Surrogate-model predictions

Compound	Symmetry	Case	Theory	Remark	Result
HfZrO4	Pc	one Ta atom in place of a host Hf atom and Fe on the Hf sublattice side by side, an ordered alloy	ML-estimated HSE06	shallow levels aren't counted	location of ε(+1/0) above the valence band edge 0.94 eV
Al2O3	R-3c	mobile interstitial Ni in the +1 charge state, corundum	ML-r2SCAN	-	kinetic barrier to long-range diffusion 2.08 eV
rock-salt MgO	-	single Mg atom replacing O with a single As atom replacing Mg as its nearest neighbour	ML-estimated HSE06	-	defect-pair binding energy for As_Mg(+1) + Mg_O(0) → As_Mg–Mg_O(+1) 3.55 eV
germanium	-	Au_Ge substitutional defect paired with one Al atom in place of a host Ge atom at nearest-neighbour distance	estimated HSE06	shallow levels aren't counted	0/-1 level, VBM-referenced 0.15 eV
2H-WSe2	P63/mmc	Ca at a site normally held by W immediately neighbouring the Nb_W substitutional defect	estimated HSE06	-	binding energy at E_F = the valence band's top 0.54 eV
diamond cubic Si	Fd-3m	Cr_i-Cr_i pair	ML-estimated HSE06	-	pair binding energy at total charge 0 0.98 eV
fluorite CaF2	-	substitutional Ga on the F sublattice next to an I atom occupying a F site	ML-predicted HSE06	-	binding energy for Ga_F(0) + I_F(0) → Ga_F–I_F(0) 1.6 eV
cubic BAs	-	one Cl atom in place of a host As atom directly beside a single O atom replacing As	surrogate HSE06	shallow levels aren't counted	transition level for 0/-1 relative to the VBM 1.6 eV